Estimated by a model fitted to DFT

* α-Al2O3, I on O's site next to Sr on Al's site: surrogate HSE06 (remark: shallow levels aren't counted) location of ε(0/-2) above the valence band edge 7.64 eV
* wurtzite AlN, complex of one B atom in place of a host Al atom and Nb on the Al sublattice at nearest-neighbour separation: ML-predicted HSE06 (remark: shallow levels aren't counted) energy of the +1/0 transition above the valence band top 3.77 eV